formula & space group & case & theory & remark & result \\
\hline
BaBe3CoRh11 & I41/amd & - & ML-r²SCAN & - & estimated band-gap energy 0.0 eV \\
Pr2Ho3In15 & R-3 & - & ML-r²SCAN & - & electrical resistivity at 300 K 26 μΩ·cm \\
I4/mmm Pt2Si(112) on Pm-3m LaAlO3(110) & - & - & ML-r²SCAN+rVV10 & this method failed a lab check & work of separation (WoS) 1.4 J/m^2 \\
Cu4Au(121) & I4/m, tetragonal & - & ML-r²SCAN & - & work function Φ 4.9 eV \\
NiPtSc2O6 & P21/c & - & ML-r²SCAN+U & - & estimated band-gap energy 2.4 eV \\
Ba2NiCu2 & R-3m, rhombohedral & - & ML-r²SCAN+rVV10 & - & modulus of elasticity in shear 10 GPa \\
P42/mbc SeO2(100) on Pnma La2TiO5(100) & - & - & ML-r²SCAN+rVV10 & this method failed a lab check & work of separation (WoS) 0.8 J/m^2 \\
Pd5Zn6 & Immm, orthorhombic & - & ML-r²SCAN & without LO-TO splitting & highest Γ-point phonon frequency 221 cm^-1 \\
CuPd(110)/γ-LiAlO2-structured LiAlO2(100) & - & - & ML-r²SCAN+rVV10 with HSE06 band edges & - & electron injection barrier 2.7 eV \\
amorphous Hf0.8Sr0.2O1.31N0.33 on GaN & - & - & ML-r²SCAN with hybrid band edges & a learned potential made the glass; this method failed a lab check & ΔE_c (Hf0.8Sr0.2O1.31N0.33 relative to GaN) 1.6 eV \\
Nd8Si8Os3C & Cmme, orthorhombic & - & ML-r²SCAN+rVV10 & - & E_form -0.7 eV per atom \\
ZrPd6Al & P4/mmm, tetragonal & - & ML-r²SCAN & - & E_form -0.7 eV per atom \\
As2Co(22-1) & Cm, monoclinic & - & ML-r²SCAN & - & γ_surf 1.2 J/m^2 \\
MgSc2InGa3Mo2 & P4/mmm, tetragonal & - & ML-r²SCAN & - & estimated band-gap energy 0.0 eV \\
LiCo2AlO4(230) & Pmn2_1, orthorhombic & - & ML-r²SCAN & - & γ_surf 1.2 J/m^2 \\
Rh2O3(II)-type indium oxide & - & Sr at the O position & ML-HSE & further charges may be stable & ε(+1/0) − E_v 2.4 eV \\
SrAg3Sn6Au3 & P1, triclinic & - & ML-r²SCAN & - & bulk modulus K 67 GPa \\
BiCuO2 & P2_1/m, monoclinic & W at the Bi position & ML-r²SCAN+rVV10 with HSE06 band edges & further charges may be stable & ε(+1/0) − E_v 1.6 eV \\
NaCa2CoO4 & Cmmm & (021) surface & ML-RPBE & - & RPBE E_ad(CO) -0.8 eV \\
ScCr4Ag2SbS10 & Ima2, orthorhombic & - & ML-r²SCAN & without LO-TO splitting & highest Γ-point phonon frequency 375 cm^-1 \\
Ca3HfMnN4 & P1, triclinic & - & ML-r²SCAN & - & high-frequency dielectric constant 6.9 \\
TaVMoSi6(21-1) & P2, monoclinic & - & an ML model of the study of adsorption in HSE06+D4 (starting from r²SCAN's structures) & - & adsorption energy E_ads of CH3 calculated using HSE06 with the D4 dispersion correction 0.0 eV \\
Ba4Sb6O19 & I23, cubic & Zr at the Ba position & ML-HSE & further charges may be stable & ε(+1/0) − E_v 2.7 eV \\
Ti9Al3Fe8Sb15N2 & R3m & - & ML-r²SCAN & - & estimated band-gap energy 0.0 eV \\
Na2TlAgCl6 & R3 & - & ML-HSE & - & estimated band-gap energy 2.1 eV \\
RbS2(100) & I-42d, tetragonal & - & ML-r²SCAN+rVV10 & - & γ_surf 0.3 J/m^2 \\
Cu5MnRh6O13 & P-6m2, hexagonal & - & ML-r²SCAN+U & - & estimated band-gap energy 0.1 eV \\
Ca2Ti3O8 & P6_3mc, hexagonal & Cu interstitial & an ML model of the study of a defect (r²SCAN, against HSE06's band edges) & further charges may be stable & defect formation enthalpy at mid-gap E_F under the growth conditions most favourable to the defect 0.2 eV \\
sodium metaphosphate (NaPO3) & P-1, triclinic & H interstitial & ML-HSE & further charges may be stable & ε(+1/0) − E_v 4.5 eV \\
SrSnSe2 & Fd-3m, cubic & S at the Se position & an ML model of the study of a defect (r²SCAN+rVV10, against HSE06's band edges, with one trapped carrier's self-interaction removed) & further charges may be stable & defect formation enthalpy at mid-gap E_F under the growth conditions most favourable to the defect 0.2 eV \\
Sc12Co6Hf(411) & Im-3, cubic & - & ML-r²SCAN & - & work function Φ 3.3 eV \\
Ti3Co4Al & P4/mmm, tetragonal & - & ML-r²SCAN & - & ω_p 3.5 eV \\